1. CoInPaS3 (space group Cmcm): ML-r2SCAN meta-GGA enthalpy of formation -1.12 eV atom⁻¹
2. orthorhombic Mg-Ir-Al compound MgIrAl (space group Pmmm): ML-r2SCAN meta-GGA enthalpy of formation -0.65 eV atom⁻¹
3. orthorhombic hafnium phosphide (Hf3P2) (space group Pnma): ML-r2SCAN meta-GGA enthalpy of formation -1.26 eV atom⁻¹
4. In2TeS4 (space group Pa-3): ML-r2SCAN meta-GGA enthalpy of formation -0.45 eV atom⁻¹
5. tetragonal strontium scandium zirconium nitride (SrScZrN3) (space group P4/nmm): ML-DFT (PBEsol) enthalpy of formation -1.56 eV atom⁻¹
6. rhombohedral Sc-Pd compound ScPd5 (space group R32): ML-r2SCAN meta-GGA enthalpy of formation -0.55 eV atom⁻¹
7. Ti16Co8Tc7Au (space group I4mm): ML-r2SCAN meta-GGA enthalpy of formation -0.46 eV atom⁻¹
8. cubic gold tin antimonide (AuSnSb) (space group P213): ML-r²SCAN+rVV10 enthalpy of formation -0.09 eV atom⁻¹